Tl2Si2Se5 (Cmcm)
functional: ML-DFT (r2SCAN)
ε_elec from r2SCAN: 6.4

CeOSe (P4/nmm)
functional: ML-r2SCAN+rVV10
modulus of rigidity: 54 GPa

In₀.₄₃₇₅Al₀.₅₆₂₅As/GaP₀.₃₁₂₅Sb₀.₆₈₇₅ heterojunction (substrate: GaP(001))
functional: ML-HSE06 with spin–orbit coupling
remark: this method failed a lab check
ΔE_c (GaP₀.₃₁₂₅Sb₀.₆₈₇₅ relative to In₀.₄₃₇₅Al₀.₅₆₂₅As): 0.0 eV

IrLa₄ (Cmce)
functional: ML-r2SCAN+rVV10
modulus of rigidity: 13 GPa